Estimated by a model fitted to DFT

{"compound": "Ru(0001)/Si-terminated V3Si(111) interface", "method": "ML-predicted r²SCAN+rVV10", "remark": "this method has passed no lab check, and failed one on pairs that react", "W_sep [J/m^2]": 4.8}
{"compound": "Fm-3m NdTe(100) on F-43m NiMnSb(110)", "method": "ML-predicted r²SCAN+rVV10", "W_sep [J/m^2]": 1.3}
{"compound": "TaN(11-20) [P-62m]/MoP2(111) [Cmc21]", "method": "ML-predicted r²SCAN+rVV10", "W_sep [J/m^2]": 1.5}
{"compound": "I4/mmm Pt2Si(100) on P-3m1 CaZn2P2(10-11)", "method": "ML-predicted r²SCAN+rVV10", "remark": "this method failed a lab check: work of separation", "W_sep [J/m^2]": 1.6}
{"compound": "Ta2Se(001) [P4/nmm]/Nb3Pt(100) [Pm-3n]", "method": "ML-predicted r²SCAN+rVV10", "W_sep [J/m^2]": 1.8}
{"compound": "Ru2Si(010) [Pnma]/TiIr3(110) [Pm-3m]", "method": "ML-predicted r²SCAN+rVV10", "W_sep [J/m^2]": 5.2}
{"compound": "P63/mmc Cd(0001) on Cmcm Gd3NbO7(111)", "method": "ML-predicted r²SCAN+rVV10", "remark": "this method failed a lab check: work of separation", "W_sep [J/m^2]": 0.6}
{"compound": "ThN(100) [Fm-3m]/CaWO4(001) [I41/a]", "method": "ML-predicted r²SCAN+rVV10", "remark": "this method failed a lab check: work of separation", "W_sep [J/m^2]": 2.2}